Estimates, from a fitted model

Columns: ML-estimated volume per atom [Å³ per atom]; ML-estimated Knoop hardness [gigapascals]; ML-estimated formation enthalpy [eV/atom]
BaMgO2, 16.1, 5.8, -3.0
TeN3Cl5O4, 21, 0.79, -0.20
Ag2HgSiSe4, 25, 1.3, -0.32
Pr3Ga5O12, 12.5, 12, -2.9
NaAl3CoH2O7, 9.9, 6.8, -2.5
Li2Hg3Ge2O8, 13.2, 3.3, -1.4
Sr2PClO4, 16.0, 2.9, -3.2
NdH5C4SeN2O7 (P2_1/c), 10.7, 1.9, -1.2
In0.55Ga0.45N, 13.5, 11, -0.35
FeBi2Se2I3O7, 21, 2.4, -1.0
Cs2MgFe(BaN)6, 26, 2.5, -0.63
Ge3Pd8, 14.6, 4.1, -0.49
Cd4CoSe5, 26, 1.3, -0.62
MgAsH5C2O4, 11.0, 2.0, -1.0
Cs2IrBr6, 34, 0.9, -1.2
KSrP, 32, 1.9, -0.9
Ca2Y2Ge4O13, 13.2, 6.9, -2.8
Ba2BAs2F, 26, 3.3, -1.6
SrGaGeH, 19.6, 4.3, -0.48
K3In2F9 (R-3c), 15.7, 1.1, -2.9
In8Mn4B, 18.8, 3.3, -0.06
Cr0.64V0.36C, 8.8, 21, -0.26
Ba4I2N4ZnZr, 26, 3.5, -1.3
Ho2Zn0.75Cu0.25Ge4O12, 13.1, 8, -2.5
Cs2Sn(HO)6, 12.8, 1.2, -1.4
Tl4ITi3, 23, 1.6, -0.19
Cs2KSrC6N6, 24, 1.2, -0.32
SmRh2IO4, 15.4, 6.1, -1.8
Ag2Hg2TeF6, 16.8, 1.3, -1.4
TlTaLi2S4, 23, 1.6, -1.1
AuIO (R-3), 23, 1.9, -0.10
LiC10NF14, 12.3, 1.6, -1.3